compound & symmetry & theory & result \\
\hline
NiMn$_2$Fe$_3$(WO$_4$)$_6$ & P1 & ML-r2SCAN+U & hole mass 34 m_e \\
NaBa$_3$Be$_3$(BO$_3$)$_3$F$_4$ & R3m & ML-r²SCAN & hole mass 4.1 m_e \\
Sr$_2$ZnGeO$_3$F$_5$ & Pnma & ML-r²SCAN & hole mass 7.1 m_e \\
C$_{32}$H$_{22}$Cd$_2$N$_6$O$_{14}$ & P$\bar{1}$ & ML-r2SCAN+rVV10 & hole mass 11.4 m_e \\
CaZnF$_4$ & Cmc2$_1$ & ML-r²SCAN & hole mass 4.0 m_e \\
ZrAl$_3$AsP$_2$S$_{10}$ & P$\bar{1}$ & ML-r2SCAN+rVV10 & hole mass 2.91 m_e \\
C12H10Cl2N2Ca & P-1 & ML-r2SCAN+rVV10 & hole mass 6.3 m_e \\
C12H11N3O7 & P-1 & ML-r2SCAN+rVV10 & hole mass 10.4 m_e \\
ordered Hg$_{0.5}$Zn$_{0.5}$CaF$_4$ & P2$_1$/m & ML-r2SCAN+U & hole mass 5.7 m_e \\
LaNiF$_6$ & P$\bar{1}$ & ML-r2SCAN+U & hole mass 4.7 m_e \\
Tl4SbP3S12 & Immm & ML-r²SCAN & hole mass 2.06 m_e \\
C$_5$H$_5$AuFNO & P$\bar{1}$ & ML-r2SCAN+rVV10 & hole mass 2.69 m_e \\
LiTlGaSbO6 & R3 & ML-r2SCAN+rVV10 & hole mass 3.8 m_e \\
C$_5$H$_{18}$B$_9$N & P$\bar{1}$ & ML-HSE06 with spin-orbit coupling where it matters, averaged at 300 K, over all directions & mean hole mass in HSE06 11.4 mₑ \\
Sr$_5$Mn$_5$O$_{13}$F & Cc & ML-r2SCAN+U & hole mass 12.6 m_e \\
ZnB₂O₃S & P1 & ML-r2SCAN+rVV10 & hole mass 1.78 m_e \\
C16H14Ag4I5N & Pc & ML-r2SCAN+rVV10 & hole mass 2.16 m_e \\
Y$_2$Be$_2$ZrO$_7$ & P$\bar{4}$2$_1$m & ML-r²SCAN & hole mass 3.7 m_e \\
Sr$_6$V$_2$O$_{11}$ & P2$_1$/c & ML-r²SCAN & hole mass 12.5 m_e \\
Li$_2$VO$_2$F (lithium vanadium oxyfluoride) & P$\bar{3}$m1 & ML-r2SCAN+U & hole mass 5.0 m_e \\
Sc2ZrS5 & Ibam & ML-r²SCAN & hole mass 0.61 m_e \\
SbGaSeN$_2$ & Cmc2$_1$ & ML-HSE06 with spin-orbit coupling where it matters, averaged at 300 K, over all directions & mean hole mass in HSE06 0.69 mₑ \\
Cs2Pu3O8(TeO3)2 & Cc & ML-r²SCAN & hole mass 13.7 m_e \\
CaBeTe$_2$ & C2 & ML-r2SCAN+rVV10, without spin-orbit coupling, averaged at 300 K, over all directions & mean hole mass 0.52 mₑ \\